Estimates, from a fitted model

Columns: ML-estimated enthalpy of formation [eV/atom]; ML-estimated melting point [K]; ML-estimated rigidity [GPa]
ScSe4TeVZn is -1.0, 1222, 20
Mn4Cr5C3 is -0.16, 1674, 120
LaAl0.66Co4.34 is -0.18, 1416, 39
Ca2Ru (P6222) is -0.04, 1116, 18
H9IrN3Cl3 is -0.50, 520, 11
Ir0.01Ce0.99Te1.95 is -1.5, 1761, 28
MnNaS4 is -0.74, 812, 14
AlFTe is -1.9, 1068, 16
CrTe2O5 is -1.5, 1283, 31
RhSn6 is -0.24, 742, 28
W3Si is -0.13, 2767, 160
Ga2S5 is -0.63, 965, 19
NiSe6O13 (R-3) is -0.9, 770, 23
Ga4Sb2O9 (Pbam) is -1.9, 1362, 46
In7S8 is -0.66, 1216, 21
Ag2SnCl6 is -0.9, 579, 7.3